Properties predicted by machine learning for real and hypothetical materials

## MgTe2O5 (space group P4_2/nbc, tetragonal)
ML-DFT-r2SCAN results
effective mass of electrons: 0.8 m_0